# Predictions of a model fitted to DFT for possibly hypothetical materials (not first-principles results)

With ML-DFT (r2SCAN), we obtain for As6 Cu1 Hg1 Tm1 Zn2 in P1 an electronic contribution to the dielectric constant from r2SCAN of 17.2.
With ML-DFT (r2SCAN), we obtain for N5 Y1 Zr3 in P6₃/mmc an estimated band gap of 0.49 eV.